Estimates from a network trained on simulations for possibly hypothetical materials.

1. monoclinic Ga2O3(100) deposited on zinc-blende AlSb(110): ML-r2SCAN+rVV10 with HSE06 band edges barrier height for holes going from Ga2O3 to AlSb -3.46 eV
2. P63mc BeO(10-10) on C2/c SrAl4O7(100): ML-r2SCAN+rVV10 with HSE06 band edges barrier height for holes going from BeO to SrAl4O7 -0.62 eV